ML-DFT (PBEsol) gives AgMg (100) in Pm-3m, cubic a work function of 3.88 eV. ML-DFT (r2SCAN) predicts that Ho2Ti3Mo3C4N4 (001) in C222_1, orthorhombic has a work function of 2.78 eV. ML-DFT (r2SCAN) predicts that the (201) surface of Ge2IrO6 in P42/mnm has a work function of 6.27 eV. ML-DFT (r2SCAN) predicts that the (011) surface of MgPd14Ag in Amm2 has a work function of 4.83 eV. ML-DFT (r2SCAN) predicts that YPd4Pt7 (01-2) in P-1, triclinic has a work function of 5.04 eV. ML-DFT (r2SCAN) predicts that Nb3Al3Ga2 (130) in Cmcm, orthorhombic has a work function of 4.36 eV. ML-DFT (r2SCAN) gives the (110) surface of Sn2TeIrRu2O14 in Amm2 a work function of 6.60 eV. ML-DFT (r2SCAN) gives the (001) surface of Fr3ZrMo11N6O12 in Pmmn a work function of 1.58 eV. ML-DFT (r2SCAN) gives CaIn2Sn (001) in P4/mmm, tetragonal a work function of 3.86 eV. ML-DFT (r2SCAN) predicts that Hf3NbCu4 (11-23) in R-3m, rhombohedral has a work function of 3.84 eV. ML-DFT (r2SCAN) predicts that Cr3RhSb4 (112) in I4/mmm, tetragonal has a work function of 4.44 eV. ML-DFT (r2SCAN) predicts that Lu2Ta3Si2C8 (0001) in P-6m2, hexagonal has a work function of 4.63 eV. ML-DFT (r2SCAN) gives Ca3Ni2Ag (101) in Pnma, orthorhombic a work function of 2.66 eV. ML-DFT (r2SCAN) gives Tm2CdPt5 (041) in Pbam, orthorhombic a work function of 4.39 eV. ML-DFT (r2SCAN) predicts that MgV2Ir3 (11-20) in P-3m1, trigonal has a work function of 4.63 eV. ML-DFT (r2SCAN) predicts that the (001) surface of ZnInAg6Rh6 in Pmmm has a work function of 4.35 eV.